Estimates for ideal, clean interfaces

Crystal	Functional	Remark	Result
TiSi-terminated Ti<sub>5</sub>Si<sub>3</sub>(10−11)/Y(0001) interface	estimated r2SCAN+rVV10	this method has passed no lab check, and failed one on pairs that react	work of separation (WoS) 2.9 J m⁻²
TmAu(100)/AlTi<sub>4</sub>N<sub>3</sub>(0001)	estimated r2SCAN+rVV10	-	work of interfacial separation 3.7 J m⁻²
Cd(10-11)/Ba<sub>2</sub>Nb<sub>5</sub>O<sub>9</sub>(001)	estimated r2SCAN+rVV10	-	work of interfacial separation 1 J m⁻²
ZrH<sub>2</sub>(112)/CuS(0001)	estimated r2SCAN+rVV10	-	work of interfacial separation 2.5 J m⁻²